These calculated values have been blurred a little, so none is exact.

Based on approximate HSE, the barrier height for holes going from Al0.5Ga0.5As to GaAs for the interface between Al0.5Ga0.5As and the GaAs(001) substrate is estimated at -0.31 eV.
For the barrier height for holes going from Si0.5Ge0.5 to Si of the Si0.5Ge0.5/Si(001) interface (remark: the alloy is an ordered stand-in), approximate r²SCAN yields about 0.30 eV.
We report the approximate HSE barrier height for holes going from Al0.25Ga0.75N to GaN for the interface between Al0.25Ga0.75N and the GaN(0001) substrate as -0.28 eV.
The approximate r²SCAN result for the barrier height for holes going from GaAs to Ge of the interface of GaAs on Ge(110) is about -0.77 eV.
We report the approximate r²SCAN barrier height for holes going from Ge to Si for the interface between Ge and the Si(001) substrate as 0.86 eV.
In the case of the Si0.5Ge0.5/Si(001) interface (remark: the alloy is an ordered stand-in), the barrier height for holes going from Si0.5Ge0.5 to Si from approximate HSE is about 0.45 eV.
If you need the barrier height for holes going from InAs to GaSb for the interface between InAs and the GaSb(001) substrate, approximate HSE gives about -0.4 eV.
In approximate r²SCAN, the barrier height for holes going from In0.5Al0.5As to In0.5Ga0.5As associated with the interface between In0.5Al0.5As and the In0.5Ga0.5As(001) substrate is -0.35 eV.
Evaluating the barrier height for holes going from In0.25Ga0.75N to GaN for the interface between In0.25Ga0.75N and the GaN(0001) substrate with approximate HSE gives 0.10 eV.
